Surrogate-model predictions

Formula  Symmetry  Case  Functional  Complex binding energy with E_F at the conduction band's bottom [eV]
alpha-Al2O3  R-3c  nearest-neighbor pair of a Ca_Al substitution and boron at an aluminum site  estimated HSE06  -0.23